Estimates, from a fitted model

For each compound: ML-estimated band gap energy [eV]; ML-estimated Debye temperature θ_D [K]; ML-estimated melting point T_m [K]; ML-estimated thermal conductivity [W/(m K)]; ML-estimated bulk modulus K [GPa]
H9Te2N5F2 3.49 240 430 1.28 14.7
Rb3Nd3P4S16 3.13 224 1163 0.96 25.8
In12Ag4GeTe22 0.72 161 971 0.88 29.6
Cs0.97K0.03NbB2O6 4.06 348 1387 2.21 49.2
Li2In2SnSe6 2.06 198 1021 1.75 27.6
Sn0.95In0.0396B0.0004Ga0.04Te (Fm-3m) 0.25 192 921 2.07 37.4
Li2Tl2GeSe6 1.63 166 766 0.67 24.5
Na2In3CsSe6 (sodium indium cesium selenide) 2.47 170 1084 0.84 23.2
CaGeN2 (Pna21) 3.72 514 1800 12.4 128
KSnAsSe5 1.60 161 746 0.72 17.8
Rb5TiO4(OH) 3.90 214 915 0.68 31.2
Rb2VK0.06Li0.94S4 2.19 195 1004 1.03 19.3
Si0.9P0.1 1.10 566 1448 19.2 89
K6Nb1.29S22Ta2.71 1.93 201 949 0.97 19.3
Sc3InS6 (scandium indium sulfide) 1.96 346 1639 2.46 78
Lu4BrCl3O4 (P4/nmm) 5.91 253 1777 3.83 55
Ba1.9Zn0.1YGaTe5 1.08 178 1385 0.68 32.7
Zn3Sb1.56As0.44 0.49 222 930 1.68 55
GeC3H7SNO 4.10 264 435 1.60 11.7
Nd3In13Se24 1.30 200 1242 0.61 46.5
Sn0.68In0.32Bi2O4 (tin indium bismuth oxide) 2.71 262 1273 1.14 80
HgSb2S4 1.73 160 758 0.84 24.9
Cu2Pt0.15Ru0.85O4 0.65 377 1314 4.24 172
SmOPSe2 1.77 222 1156 1.51 49.3
dysprosium(III) selenide 1.82 235 1923 1.48 71
Bi3WCl3O6 2.99 224 1021 0.99 52
La3CoAlSe7 (lanthanum cobalt aluminum selenide) 1.40 228 1552 0.98 53
Sb6Te10Pb 0.27 167 822 1.00 37.8
SrP2Pd3Se7S8 1.64 191 801 2.00 22.0
magnesium germanium phosphide 2.08 400 1318 21.5 71
Zn0.31Cd0.69Te (F-43m) 1.71 176 1292 2.82 43.7
Tl6Sb2PbBr14 2.54 111 599 0.243 16.8